Note: every value here is a machine-learned estimate of the named method's result; none was calculated or measured. Some random noise has been added.

With ML-r2SCAN, the segregation energy (final minus initial energy as the dopant leaves the semiconductor interior for the best interface site) for the amorphous Lu2O3/Ge(001) interface with substitutional Se (remark: an idealized interface; a learned potential made the glass) is about -1.13 eV.
ML-r2SCAN predicts the segregation energy (negative when the best interface site is more stable than a site inside the semiconductor) for P at a site normally held by Ge at the plane of contact between Ni2Ge and Ge(110) (remark: an idealized interface) to be -1.2 eV.
The ML-r2SCAN number for the solute segregation energy (energy with the dopant at its preferred interface site less that with it in the semiconductor) of one Se atom in place of a host Ge atom at the plane of contact between Eu and Ge(001) (remark: an idealized interface) is -4.6 eV.
For the Rh2Ge/Si(001) interface with Mg occupying one Si site (remark: an idealized interface), we find the ML-r2SCAN interfacial dopant segregation energy to be -2.9 eV.
The predicted minimum segregation energy (interface minus semiconductor interior, at the most favourable site) for the Hf5Ge3/Ge(111) heterointerface hosting N on a host lattice site (remark: an idealized interface), using ML-r2SCAN, is -4.59 eV.
